Surrogate-model predictions

estimated r²SCAN+rVV10 predicts that the BaAg₅(0001) (P6/mmm)/Hf(0001) (P6₃/mmc) interface has a work of interfacial separation of 2.84 J m⁻².